According to ML-r2SCAN meta-GGA, monoclinic Al2Be12LaSi13 (space group Cm) has an estimated energy gap of 0.00 eV. At the ML-r2SCAN+rVV10 level, amorphous Al67Si21Ba12 oxide (remark: a learned potential made the glass) shows a modulus of elasticity of 97 GPa. According to ML-r2SCAN+rVV10, an orthorhombic Co3InCsB3Se8(010) slab (space group Imm2) has a surface energy σ of 0.31 J m-2. According to ML-r2SCAN+rVV10 with HSE06 band edges, a 1T-TaS2 contact to 1L ZrS2 (remark: this method failed a lab check) has an E_c − E_F at the interface of 0.35 eV. At the ML-r2SCAN meta-GGA level, tetragonal SrHBr (space group P4/nmm) shows an effective mass of holes of 1.32 m₀. At the ML-r2SCAN+rVV10 with HSE06 band edges level, R-3 ZnGeO3(0001) on Fd-3m ZnGa2O4(110) shows a band offset VBM(ZnGeO3) − VBM(ZnGa2O4) of 0.31 eV. According to ML-r2SCAN with HSE06 band edges, a ScZn/GaN(0001) stack (remark: this method failed a lab check) has an E_c − E_F at the interface of 0.73 eV. At the ML-r2SCAN+U level, NiIn2GeO6 (space group P21/c) shows an estimated energy gap of 2.01 eV. According to an ML model of a learned potential, amorphous ScTe9 has a ρ of 5.62 g/cm^3. According to ML-r2SCAN meta-GGA, BeGa2GeN4 (space group P-42m) (temperature: 300) has an average LTC at 300 K excluding isotope scattering, from r2SCAN Boltzmann transport calculations of 95 W m-1 K-1. According to ML-optB86b-vdW, trigonal Hf6OTa (space group P31m) has an estimated energy gap of 0.00 eV. According to ML-r2SCAN+rVV10, a monoclinic PdSeO(001) slab (space group P21/c) has an IP of 5.23 eV.